Learned estimates of DFT results for possibly hypothetical materials.

| crystal | symmetry | theory | remark | result |
|---|---|---|---|---|
| Sr3Ca12Sc8Al21Ga5 | P2/m, no. 10 | ML-r2SCAN meta-GGA | - | shear modulus 39.2 GPa |
| Pnma ZrPtGe (001) on P63mc CdSe (10-10) | - | ML-r2SCAN+rVV10 with HSE06 band edges | this method failed a lab check | n-type SBH -0.05 eV |